# ML estimates

Q: What does ML-HSE06 give for Be2GeO4 in No. 31?
A: The ion-clamped dielectric constant is 3.04.

Task: estimate the ML-r2SCAN result for LaB7O12 in No. 15.
Answer: ion-clamped dielectric constant 2.85

Q: What does ML-PBE0 give for RbSbO3 in No. 12?
A: The ion-clamped dielectric constant is 2.92.

Q: What does ML-HSE06 give for copper cobalt titanium sulfide (Cu2CoTiS4) in No. 2?
A: The ion-clamped dielectric constant is 11.6.

Q: What does ML-r2SCAN give for silver lithium tantalum sulfide (Ag3LiTa12S32) in No. 16?
A: The electronic contribution to the dielectric constant from r2SCAN is 8.8.

Task: estimate the ML-HSE06 result for Cu5Ga2Al3O10 in R-3m.
Answer: ion-clamped dielectric constant 4.66

Q: What does ML-HSE06 give for Ba3Ga2Ge4O14 in No. 5?
A: The ion-clamped dielectric constant is 3.06.

Q: What does ML-HSE06 give for NaSiB10C in No. 64?
A: The ion-clamped dielectric constant is 6.76.

Task: estimate the ML-r2SCAN result for K(HF)(H2AsO4) in No. 33.
Answer: ion-clamped dielectric constant 2.24

Task: estimate the ML-r2SCANh result for BaTaO2N in P31.
Answer: ion-clamped dielectric constant 5.67

Q: What does ML-HSE06 give for KTaP4O12 in No. 12?
A: The ion-clamped dielectric constant is 2.49.

Task: estimate the ML-r2SCAN and HSE06 result for magnesium manganese copper oxide (Mg4Mn3Cu4O11) in No. 12.
Answer: ion-clamped dielectric constant 4.66

Task: estimate the ML-r2SCAN and HSE06 result for SrLa2Cu2O6 in I4/mmm.
Answer: ion-clamped dielectric constant 4.87

Q: What does ML-r2SCAN give for Zn6Se5S in P3m1?
A: The electronic contribution to the dielectric constant from r2SCAN is 6.16.

Q: What does ML-r2SCAN give for TlSbO3 in No. 182?
A: The electronic contribution to the dielectric constant from r2SCAN is 4.15.

Task: estimate the ML-r2SCAN+U and HSE06 result for Na2Ti3Cl8 in C2/m.
Answer: ion-clamped dielectric constant 2.84